Within ML-r2SCAN, ZrTi$_{2}$Pt$_{9}$ (P4/mmm, tetragonal) is found to have a predicted band gap with SOC of 0.0 eV.

MgCoSb$_{6}$ (C2/c, monoclinic) was studied in ML-r²SCAN+rVV10, where its predicted band gap with SOC equals 0.0 eV.